Task: estimate the ML-r²SCAN with hybrid band edges result for an amorphous Sc0.8Zr0.2O1.6/Si gate stack (remark: a learned potential made the glass; this method failed a lab check).
Answer: conduction band discontinuity ΔE_c (positive if higher in Sc0.8Zr0.2O1.6) 1.47 eV